Machine-learning estimates, not calculations

crystal  theory  remark  result
Pb(001) bonded to Ca-terminated CaSnO$_{3}$(010) (orthorhombic perovskite structure)  ML-estimated r2SCAN+rVV10  this method failed a lab check: a work of adhesion's change between two substrates  interfacial cleavage energy 0.45 J/m^2
P-3m1 TiS2(0001) on Cmc21 Al4CO4(110)  ML-estimated r2SCAN+rVV10  -  work of separation (WoS) 0.34 J/m^2